Approximate values: calculated results with some random noise added.

Next is a film of monoclinic HfS3(001) on tetragonal BaTiO3(110), where approximate r²SCAN+rVV10 with HSE06 band edges puts the VBO (HfS3 relative to BaTiO3) at 0.44 eV.
The approximate r2SCAN number for the lowest energy found relative to the nearest-neighbour configuration for defects 3.85 Å apart in charge state -2 of a magnesium atom occupying an aluminum lattice site adjacent to a zinc atom occupying an aluminum lattice site in sapphire (Al2O3) is -0.2 eV.
The binding energy Eb for neutral pair from neutral constituents (energy released on pairing) obtained with approximate HSE06 for Fe on Ga's site next to Hf on Ga's site in beta-Ga2O3 (C2/m) is 1.26 eV.
Estimated (3+/+) CTL above the VBM for a fluorine atom occupying an oxygen lattice site adjacent to a vacant oxygen site in wurtzite ZnO (approximate PBE0): 1.7 eV.
Note on a carbon atom occupying a nitrogen lattice site adjacent to a vacant boron site in BN (F-43m, No. 216) (remark: C_N–v_B can rearrange into a lower defect): binding energy Eb for neutral pair from neutral constituents (energy released on pairing) with approximate HSE06 is 1.64 eV.
The interface segregation energy with respect to a bulk-like site in GaAs that approximate r2SCAN assigns to bismuth substituted for arsenic at the interface of In0.25Ga0.75As grown on GaAs(001) (0.78×10¹⁴ per cm²) is about -0.07 eV.
In the approximate r2SCAN description of B migration by the interstitial mechanism in GaN (P63mc, wurtzite, charge +1), the activation barrier for 3D migration (upper bound) is about 1.8 eV.
Note that the approximate r²SCAN+rVV10 with HSE06 band edges ΦBp for cubic YZn(100) on top of tetragonal HgCdTe2(100) [zincblende (110)] (remark: this method failed a lab check: a barrier's change between two metals on one substrate) is 1.1 eV.
Approximate r²SCAN+rVV10 with HSE06 band edges puts the ΦBn for cubic TbHg(110) on top of orthorhombic perovskite GdGaO3(100) (remark: this method failed a lab check: a barrier's change between two metals on one substrate; 4f levels left out) at about 1.3 eV.
Turning to a film of hexagonal MoTe2(0001) on rhombohedral ZnPdF6(0001), the approximate r²SCAN+rVV10 with HSE06 band edges CBO (MoTe2 relative to ZnPdF6) amounts to 0.06 eV.
